Estimates, from a fitted model

For each compound: ML-estimated hardness [gigapascals]; ML-estimated bulk modulus [GPa]
Sc5Mg5Al12Fe4Si6 | 6.9, 102
Co0.89Os0.08C0.015N0.015As2 | 9, 148
Cr2SbC | 5.1, 139
orthorhombic EuDyCuO3 (Pnma) | 5.8, 102
TbK9Te6 | 0.59, 17.4
FeBMo | 16, 293
HoMnSn | 3.3, 75
Al3Tl4Sb | 0.9, 42.9
Zr0.65Nb0.35C | 28, 242
Ba2.8La0.2Si0.67Sb2.33Se8 | 1.4, 31.1
AlB | 9, 137
Nb0.94C0.06N0.98 | 21, 307
CuSi2 | 9, 112
HfNi0.9Ag0.1Sn | 6.4, 128
NaSrCeS3 | 2.2, 47.0
Mo2Al0.25Au0.75B2 | 12, 263
Nb0.9947Ir0.0053 | 0.9, 174
ordered Ti0.2Hf0.8C | 29, 237
Zr3Pd2 | 3.9, 127
orthorhombic ErMnSi4 (Pbam) | 10, 122
Tl2Ge(AsS3)2 (P-3) | 0.51, 22.3
HfZrTaTiNbSe5 | 4.4, 105
Rh0.3Co0.7 | 1.7, 207
Re0.4Hf0.6C | 18, 306
Al2.6Si0.4Zr5 | 8, 107
hexagonal CrFeC2 (P-6m2) | 14, 256
Fe1.91Co0.1Mn0.03Mo2.98O8 | 6.2, 143
TaC2 (P6222) | 31, 313
Er2AlGe2 | 4.5, 89
Re3B0.98Au0.02 | 16, 373
Ta0.9Mn2.1 | 10, 178
EuLaAgO3 | 4.9, 91